Machine-learning estimates, not calculations

Calculations on the (In_Cu–H_i) defect complex in cuprite (Cu2O) with ML-HSE06 yield an E_bind for E_F = E_v + E_g/2 (positive if bound) of 0.24 eV.

With estimated HSE06, we obtain for the (Cr_i–Mn_i) defect complex in monoclinic HfO2 (remark: shallow levels aren't counted) a (0/-) level relative to the valence band maximum of 4.39 eV.

With estimated HSE06, we obtain for the (B_Al–W_Al) defect complex in 2H-AlN an E_bind for neutral pair from neutral constituents (positive if bound) of 0.34 eV.

Calculations on the (Sc_Mo–Va_Mo) defect complex in 2H-MoS2 with ML-predicted HSE06 yield an E_bind for Sc_Mo′′ + Va_Mo′ -> (Sc_Mo-Va_Mo)′′′ (positive if bound) of 0.42 eV.

Calculations on the (As_C–Va_C) defect complex in 4H-SiC with surrogate HSE06 yield an E_bind for n-type limit, E_F = E_c (positive if bound) of 2.11 eV.

With ML-HSE06, we obtain for the (Ti_Ga–Be_i) defect complex in wurtzite GaN an E_bind for Ti_Ga^{×} + Be_i^{••} -> (Ti_Ga-Be_i)^{••} (positive if bound) of 0.36 eV.

Calculations on a pair made of tellurium on a lattice site and vanadium on a lattice site in diamond cubic Si in Fd-3m with ML-HSE06 yield an E_bind for neutral pair from neutral constituents (positive if bound) of 1.45 eV.

With surrogate HSE06, we obtain for Ti on Sn's site next to a vacancy of O in rutile SnO2 in P42/mnm an E_bind for p-type limit, E_F = E_v (positive if bound) of 0.16 eV.

Calculations on Mn on B's site next to Mn on B's site in h-BN in P63/mmc with ML-estimated HSE06 (remark: shallow levels aren't counted) yield a (+/0) level relative to the valence band maximum of 1.51 eV.

With ML-HSE06, we obtain for the (In_Zr–W_Zr) defect complex in baddeleyite (ZrO2) (remark: shallow levels aren't counted) a (+/0) level relative to the valence band maximum of 3.17 eV.

With ML-estimated HSE06, we obtain for the (C_O–O_i) defect complex in β-Ga2O3 an E_bind for neutral pair from neutral constituents (positive if bound) of 2.03 eV.

Calculations on Ga on Al's site next to Na on Al's site in alpha-Al2O3 in R-3c with ML-estimated HSE06 yield an E_bind for neutral pair from neutral constituents (positive if bound) of 0.14 eV.

With ML-estimated HSE06, we obtain for Se on F's site next to a vacancy of Ca in CaF2 in Fm-3m an E_bind for Se_F^{•••} + Va_Ca′ -> (Se_F-Va_Ca)^{••} (positive if bound) of 4.84 eV.

With ML-HSE06, we obtain for the (Li_Si–Mn_i) defect complex in ZrSiO4 in I41/amd (remark: shallow levels aren't counted) a (2-/3-) level relative to the valence band maximum of 5.9 eV.

With ML-predicted HSE06, we obtain for interstitial tin (Sn_i) diffusion in bixbyite Sc2O3 (q = +4) a migration barrier of 2.12 eV.

With ML-r2SCAN, we obtain for interstitial molybdenum (Mo_i) diffusion in rutile TiO2 (q = +3) a migration barrier of 1.82 eV.